# Output of a DFT surrogate for possibly hypothetical materials

an ML model of the study of adsorption in HSE06 (starting from r2SCAN's structures) gives the (110) surface of BaZn14Ag5SnAu5 (Pmm2) a HSE06 ΔE_ads(O) of -0.12 eV.
ML-r2SCAN+rVV10 with HSE06 band edges gives InSb(110) (F-43m) on a SeO₂(100) (P4₂/mbc) substrate a valence band offset of InSb with respect to SeO₂ of 3.67 eV.